A fitted model's guesses (not simulated directly)

With ML-r2SCAN meta-GGA, we obtain for Ge1 Sn1 Sr1 (space group P6<sub>3</sub>mc) an incompressibility of 43 GPa.